Li(110) on Sr-ended SrHfO3(010) (orthorhombic perovskite structure) by ML-r2SCAN+rVV10 with HSE06 band edges -> barrier height ΦBn 1.45 eV
monoclinic C9Hf3Mo5Ta3Ti3 in Pm by ML-r²SCAN -> formation energy per atom -0.70 eV atom⁻¹
PbSnSi2O7 in C2 by ML-r²SCAN -> effective hole mass 2.56 m_e
cubic titanium monoselenide in Fm-3m by ML-GGA-PBEsol -> bulk resistivity at room temperature 71 μΩ-cm